Surrogate-model predictions for real and hypothetical materials:

ML-r2SCAN meta-GGA predicts that trigonal Zn-In-Cu-Pt compound Zn18InCu2Pt6 (P-31m, #162) has an energy width ΔE of the hyperbolic window of 0.000 eV.
ML-r2SCAN meta-GGA gives tetragonal Mn-Ru compound Mn3Ru (P4/mmm, #123) an energy width ΔE of the hyperbolic window of 0.000 eV.